Task: estimate the ML-r²SCAN result for Rb3Li3ScAl3Cu2O10 [P21/c].
Answer: density ρ 3.9 g/cm3

Task: estimate the ML-r2SCAN+rVV10 result for monoclinic Ba6Bi2AsN [P21/c, monoclinic].
Answer: density ρ 5.7 g/cm3

Q: What does ML-r2SCAN+rVV10 give for tetragonal Mg6Zr2Zn [I4/mmm, tetragonal]?
A: The density ρ is 3.4 g/cm3.

Q: What does ML-HSE06 give for Sr7Ag8Cd(PO4)8 [Cm]?
A: The density ρ is 4.8 g/cm3.